Crystal  Symmetry  Theory  Atomic volume [Å³ per atom]
TiV4SeO15  Pc, no. 7  ML-DFT-r2SCAN  14.2
Li4Zn2As2Se  P-1, no. 2  ML-r²SCAN+rVV10  17.5
Bi16HgZr15O56  P1, no. 1  ML-DFT-r2SCAN  13.8
Mg4SeN2  Imm2  ML-DFT-PBEsol  15.1
NiFBr  C2/m  ML-r²SCAN+rVV10  17.0
Zn7P10  Fdd2, no. 43  ML-DFT-r2SCAN  18.4
CuTi16V7O40  P-1, no. 2  ML-r²SCAN+U  10.8
Ga4Te3  R-3m, no. 166  ML-DFT-r2SCAN  27.2